{"compound": "B16 Cu1 H10 N12", "space_group": "P1̄, no. 2", "method": "ML-r2SCAN+rVV10", "electron density-of-states effective mass [mₑ]": 7.9}